Machine-learning estimates, not calculations

According to ML-r²SCAN+rVV10, Cu15Si4(110) (I-43d) on a NdPt2(110) (Fd-3m) substrate has a work of separation (WoS) of 3.08 J/m².
At the ML-r²SCAN+rVV10 level, NiAl(110) (Pm-3m) on a CrSb(0001) (P63/mmc) substrate shows a work of separation (WoS) of 2.15 J/m².
At the ML-r²SCAN+rVV10 level, Pnnm InS(010) on P43212 Cu2S(102) shows a work of separation (WoS) of 0.59 J/m².
At the ML-r²SCAN+rVV10 level, P4/mmm FeNi(101) on Im-3m Ir3Ge7(110) shows a work of separation (WoS) of 3.16 J/m².
At the ML-r²SCAN+rVV10 level, Fm-3m HoAs(100) on R-3m RbYS2(0001) (remark: this method failed a lab check: work of separation) shows a work of separation (WoS) of 0.19 J/m².
At the ML-r²SCAN+rVV10 level, La2O2Te(101) (I4/mmm) on a SrZn2P2(0001) (P-3m1) substrate shows a work of separation (WoS) of 0.79 J/m².
According to ML-r²SCAN+rVV10, P63/m Ti3Se4(10-10) on P-3m1 La2O2Se(0001) (remark: this method failed a lab check: work of separation) has a work of separation (WoS) of 1.2 J/m².
According to ML-r²SCAN+rVV10, TiO(20-1) (C2/m) on a GaSb(100) (F-43m) substrate (remark: this method failed a lab check: work of separation) has a work of separation (WoS) of 1.51 J/m².
At the ML-r²SCAN+rVV10 level, P-43m Cu3TaS4(110) on I-42d CuGaS2(110) shows a work of separation (WoS) of 0.78 J/m².
According to ML-r²SCAN+rVV10, P4/nmm Ta2Se(001) on R-3m ScAlCO(01-12) (remark: this method failed a lab check: work of separation) has a work of separation (WoS) of 0.55 J/m².
According to ML-r²SCAN+rVV10, TaO2(110) (P42/mnm) on a TiO2(101) (I41/amd) substrate (remark: this method failed a lab check: work of separation) has a work of separation (WoS) of 1.38 J/m².
According to ML-r²SCAN+rVV10, NbSi2(10-11) (P6222) on a Ca2Si(001) (Pnma) substrate (remark: this method failed a lab check: work of separation) has a work of separation (WoS) of 1.96 J/m².
According to ML-r²SCAN+rVV10, Nb2GaC(0001) (P63/mmc) on a CdSe(0001)B (P63mc) substrate (remark: this method failed a lab check: work of separation) has a work of separation (WoS) of 3.18 J/m².
At the ML-r²SCAN+rVV10 level, Fm-3m Au(100) on Pm-3m Sc3InN(110) shows a work of separation (WoS) of 3.01 J/m².
At the ML-r²SCAN+rVV10 level, ThGe(100) (Fm-3m) on a LaS(100) (Fm-3m) substrate shows a work of separation (WoS) of 2.04 J/m².
At the ML-r²SCAN+rVV10 level, Ni3Ge(100) (Pm-3m) on a Mo5Si3(100) (I4/mcm) substrate shows a work of separation (WoS) of 5.35 J/m².
According to ML-r²SCAN+rVV10, HfTe3(001) (P21/m) on a FePt(100) (P4/mmm) substrate has a work of separation (WoS) of 1.75 J/m².
According to ML-r²SCAN+rVV10, Nb(100) (Im-3m) on a RbI(100) (Fm-3m) substrate (remark: this method failed a lab check: work of separation) has a work of separation (WoS) of 0.54 J/m².
According to ML-r²SCAN+rVV10, YSi2(001) (I41/amd) on a ScPdSb(100) (F-43m) substrate (remark: this method failed a lab check: work of separation) has a work of separation (WoS) of 1.96 J/m².
At the ML-r²SCAN+rVV10 level, AuSn(0001) (P63/mmc) on a HoHg(100) (Pm-3m) substrate shows a work of separation (WoS) of 3.17 J/m².
At the ML-r²SCAN+rVV10 level, TiAl3(001) (I4/mmm) on a LaRh2(100) (Fd-3m) substrate shows a work of separation (WoS) of 4.19 J/m².
According to ML-r²SCAN+rVV10, Bi(0001) (R-3m) on a TlF3(101) (Pnma) substrate (remark: this method failed a lab check: work of separation) has a work of separation (WoS) of 1.27 J/m².
At the ML-r²SCAN+rVV10 level, Pnma PdSi(011) on P-3m1 Nd2O3(01-11) (remark: this method failed a lab check: work of separation) shows a work of separation (WoS) of 1.42 J/m².
At the ML-r²SCAN+rVV10 level, TbZn(100) (Pm-3m) on a Pd3Te2(010) (Cmcm) substrate shows a work of separation (WoS) of 3.32 J/m².